Machine-learning estimates for materials that may not exist (not simulated directly):

With ML-r²SCAN+U, we obtain for TlTiF4 (P4/nmm) (absolute temperature 300 K) a frequency below which phonons contribute 90% of κ_L of 467 cm-1.